Surrogate-model predictions for possibly hypothetical materials

Crystal & Symmetry & Case & Functional & Remark & Result \\
\hline
ordered Sn$_{0.5}$Si$_{0.5}$F$_{3}$ & R$\bar{3}$m & point defect Sr$_\text{F}$ & an ML model of the study of a defect (r2SCAN, against HSE06's band edges) & further charges may be stable & mid-gap defect formation energy in the most favourable chemical-potential limit 3.45 eV \\
CuInO2 & P63/mmc & B on O's site, in the growth that favours it most & ML-r2SCAN with HSE06 band edges & further charges may be stable & formation energy for E$_{F}$ in the middle of the band gap 7.05 eV \\